Estimated by a model fitted to DFT

Ta2Si(211) with a hexagonal C(0001) overlayer by ML-predicted r2SCAN+rVV10 => work of separation (WoS) 0.47 J/m2
Be(10-11) with a Rh(111) overlayer by ML-predicted r2SCAN+rVV10 => work of separation (WoS) 5.24 J/m2
YGe(001) with a Pd3Sn(100) overlayer by ML-predicted r2SCAN+rVV10 => work of separation (WoS) 3.13 J/m2
Fm-3m GeTe(100) on Fm-3m KI(110) by ML-predicted r2SCAN+rVV10 => work of separation (WoS) 0.24 J/m2
Pm-3m LaCd(100) on Fd-3m LaRh2(111) by ML-predicted r2SCAN+rVV10 => work of separation (WoS) 2.78 J/m2
R-3m KTbS2(0001) on P63/mmc InSe(0001) by ML-predicted r2SCAN+rVV10 => work of separation (WoS) 0.23 J/m2
ZrRu(110) with a WB(001) overlayer by ML-predicted r2SCAN+rVV10 => work of separation (WoS) 4.8 J/m2
cubic GeTe(111) with a ZrSi2(021) overlayer by ML-predicted r2SCAN+rVV10 (remark: this method failed a lab check: work of separation) => work of separation (WoS) 0.92 J/m2